Estimates for ideal, clean interfaces

According to estimated r²SCAN+rVV10, La(001)/rutile-structured RuO2(110) (remark: this method has passed no lab check, and failed one on pairs that react) has an interfacial work of separation of 4.85 J/m^2.
At the estimated r²SCAN+rVV10 level, Nb(110) on TiSi2(111) (C54 structure) (remark: this method has passed no lab check, and failed one on pairs that react) shows an interfacial work of separation of 3.73 J/m^2.
According to estimated r²SCAN+rVV10, a tetragonal BaTiO3(100)/cubic KZnF3(110) stack has an interfacial work of separation of 0.98 J/m^2.
According to estimated r²SCAN+rVV10, an orthorhombic TiSi(210)/cubic NbC(100) stack has an interfacial work of separation of 1.92 J/m^2.
At the estimated r²SCAN+rVV10 level, Fm-3m Au(100) on P42/mnm V8N(100) shows an interfacial work of separation of 4.28 J/m^2.
According to estimated r²SCAN+rVV10, Fm-3m MgO(100) on Pnnm FeAs2(010) has an interfacial work of separation of 0.46 J/m^2.
At the estimated r²SCAN+rVV10 level, a cubic CoSi(100)/cubic CsH(110) stack (remark: this method failed a lab check: work of separation) shows an interfacial work of separation of 1.02 J/m^2.
According to estimated r²SCAN+rVV10, a γ-Ni(111)/hexagonal La(0001) stack has an interfacial work of separation of 3.5 J/m^2.
According to estimated r²SCAN+rVV10, Fd-3m Si(110) on F-43m YPtSb(110) has an interfacial work of separation of 2.07 J/m^2.
At the estimated r²SCAN+rVV10 level, Pnma PtSi(101) on Cmcm ScSi(111) shows an interfacial work of separation of 2.81 J/m^2.
At the estimated r²SCAN+rVV10 level, an orthorhombic PtGe(001)/orthorhombic BaSiN2(010) stack (remark: this method failed a lab check: work of separation) shows an interfacial work of separation of 0.73 J/m^2.
At the estimated r²SCAN+rVV10 level, a NaCl-type KI(100)/γ-Sr2GeSe4(010) stack shows an interfacial work of separation of 0.3 J/m^2.
At the estimated r²SCAN+rVV10 level, I4/mcm RbN3(001) on Pm-3m CsAu(110) shows an interfacial work of separation of 0.38 J/m^2.
At the estimated r²SCAN+rVV10 level, Ti(0001)/rock salt-structured TiC(001) (remark: this method has passed no lab check, and failed one on pairs that react) shows an interfacial work of separation of 3.93 J/m^2.
According to estimated r²SCAN+rVV10, a cubic Ca(111)/cubic V3Si(110) stack has an interfacial work of separation of 2.21 J/m^2.
At the estimated r²SCAN+rVV10 level, a cubic LiZn(110)/tetragonal WSi2(101) stack shows an interfacial work of separation of 2.37 J/m^2.
According to estimated r²SCAN+rVV10, C2/m Pt3Si(10-1) on R-3m Ba3V2O8(01-12) (remark: this method failed a lab check: work of separation) has an interfacial work of separation of 1.27 J/m^2.
At the estimated r²SCAN+rVV10 level, a face-centered cubic Rh(111)/orthorhombic Nb2C(100) stack shows an interfacial work of separation of 4.38 J/m^2.
At the estimated r²SCAN+rVV10 level, a hexagonal close-packed Os(10-11)/hexagonal Tb(0001) stack shows an interfacial work of separation of 4.43 J/m^2.
At the estimated r²SCAN+rVV10 level, a tetragonal TaMoN(001)/trigonal CaIr2P2(10-10) stack (remark: this method failed a lab check: work of separation) shows an interfacial work of separation of 1.5 J/m^2.
At the estimated r²SCAN+rVV10 level, Im-3m W(110) on I4/mmm Rb2HgO2(101) (remark: this method failed a lab check: work of separation) shows an interfacial work of separation of 0.27 J/m^2.
According to estimated r²SCAN+rVV10, Fd-3m LuIr2(111) on Fm-3m Yb(100) has an interfacial work of separation of 3.07 J/m^2.
At the estimated r²SCAN+rVV10 level, P42/mnm SnO2(100) on P4/nmm SrHBr(001) shows an interfacial work of separation of 0.33 J/m^2.
At the estimated r²SCAN+rVV10 level, a delafossite PtCoO2(01-12)/cubic VH2(110) stack shows an interfacial work of separation of 2.91 J/m^2.
At the estimated r²SCAN+rVV10 level, a NaCl-type NaI(100)/B1 LiF(100) stack shows an interfacial work of separation of 0.23 J/m^2.
At the estimated r²SCAN+rVV10 level, an orthorhombic RuB2(100)/tetragonal Sr3Ti2O7(001) stack (remark: this method failed a lab check: work of separation) shows an interfacial work of separation of 1.02 J/m^2.
According to estimated r²SCAN+rVV10, a cubic Ba3SnO(111)/cubic CdF2(111) stack (remark: this method failed a lab check: work of separation) has an interfacial work of separation of 2.18 J/m^2.
At the estimated r²SCAN+rVV10 level, a cubic LaMg(110)/hexagonal K3Sb(10-10) stack (remark: this method failed a lab check: work of separation) shows an interfacial work of separation of 0.55 J/m^2.
According to estimated r²SCAN+rVV10, a cubic Si(111)/orthorhombic YF3(101) stack has an interfacial work of separation of 0.87 J/m^2.
According to estimated r²SCAN+rVV10, a hexagonal YGa2(10-11)/rhombohedral Bi2GeTe4(0001) stack (remark: this method failed a lab check: work of separation) has an interfacial work of separation of 0.73 J/m^2.
According to estimated r²SCAN+rVV10, Fm-3m Co2FeAl(111) on P4/nmm BaZrN2(001) (remark: this method failed a lab check: work of separation) has an interfacial work of separation of 1.02 J/m^2.
According to estimated r²SCAN+rVV10, an orthorhombic WTe2(001)/trigonal IrGe4(0001) stack has an interfacial work of separation of 0.81 J/m^2.